# A fitted model's guesses for real and hypothetical materials

1. Ca2LaAu (Amm2): ML-r2SCAN unscreened plasma frequency 2.32 eV
2. NiNb2N4 (P2/c), (10-1) surface: ML-r2SCAN surface energy σ 1.15 J/m²
3. ZnRuF7 (Imma): ML-DD-RSH-CAM with spin-orbit coupling predicted energy gap 6.73 eV
4. CdZn4Se5 (I-4m2), Br_Se center, at the defect's most favorable μ limit: ML-r²SCAN with HSE06 band edges (remark: further charges may be stable) formation energy with the Fermi level at midgap 0.12 eV
5. Ta8FePd23 (P4/mmm): ML-r2SCAN bulk modulus B0 221 GPa
6. melt-quenched amorphous Ge0.68Zr0.32Ox: ML-r²SCAN with HSE06's shift (remark: a learned potential made the glass; this method failed a lab check) predicted E_Tauc 5.08 eV
7. (101)-oriented ScGa(PO4)2 surface (C2/m): ML-r2SCAN surface energy σ 0.65 J/m²
8. SbAs3Se6 (P21/m), Ni on As's site, in the growth that favours it most: ML-r²SCAN+rVV10 with HSE06 band edges (remark: further charges may be stable) formation energy with the Fermi level at midgap 0.45 eV
9. YScVCoO8 (Pbam), (041) surface: ML-r2SCAN ionization potential (IP) 6.45 eV
10. CuAu(101) on WO3(−101) (monoclinic tungsten trioxide structure): ML-r²SCAN+rVV10 (remark: this method failed a lab check) separation work 0.53 J/m²
11. Be2B (Fddd), neutral V_Be center, Be-rich limit: ML-r2SCAN E_f 0.63 eV
12. YbZnB4N2O13 (Cm): ML-r²SCAN+rVV10 shear modulus of elasticity 23.1 GPa